These calculated values have been blurred a little, so none is exact.

For the transition level below conduction band (-2/-4) of the magnesium–magnesium complex (MgHf–MgHf) in m-HfO2 (remark: Mg_Hf–Mg_Hf(-4) may not be converged), approximate hybrid DFT (HSE06) yields 3.55 eV.
Our approximate hybrid DFT (HSE06) estimate of the transition level below conduction band (+4/+2) for an oxygen divacancy (VO–VO) in rutile GeO2 (remark: v_O–v_O(+4) may not be converged) is about 2.0 eV.
Property: transition level below conduction band (0/-1); system: C on O's site next to La on Hf's site in HfO2 (Pca21); approximate hybrid DFT (HSE06) value: about 3.3 eV.
The approximate hybrid DFT (HSE06) functional places the transition level below conduction band (+1/0) for the sulfur–calcium complex (SN–CaGa) in wurtzite GaN (P6_3mc) at about 2.75 eV.
At the approximate hybrid DFT (HSE06) level, the transition level below conduction band (0/-1) for the boron–boron complex (BC–BC) in 4H-CSi is 2.4 eV.
Checked the approximate hybrid DFT (HSE06) transition level below conduction band (+1/0) for C on Ge's site next to interstitial H in diamond-cubic Ge (Fd-3m) (remark: at or just beyond a band edge in HSE06) and got 0.85 eV.
The predicted transition level below conduction band (+2/+1) for the vacancy–lanthanum complex (VF–LaCa) in CaF2 (Fm-3m) (remark: La_Ca–v_F(+2) is lower with its parts further apart), using approximate hybrid DFT (HSE06), is 2.70 eV.
Density functional theory with approximate hybrid DFT (HSE06) puts the transition level below conduction band (0/-1) for the hafnium–carbon complex (HfIn–CO) in bixbyite In2O3 (remark: at or just beyond a band edge in HSE06) at -0.52 eV.
Our approximate hybrid DFT (HSE06) estimate of the transition level below conduction band (0/-2) for the vacancy–niobium complex (VSn–NbSn) in rutile O2Sn (remark: the host may rearrange around Nb_Sn–v_Sn(0); Nb_Sn–v_Sn can rearrange into a lower defect) is about 0.48 eV.
